1. Ir4 Sn6 Zr1 in I-42m, interchange of one Ir atom and one Zr atom, charge: 0: ML-r2SCAN formation energy of a pair of neighbouring anti-site defects 2.9 eV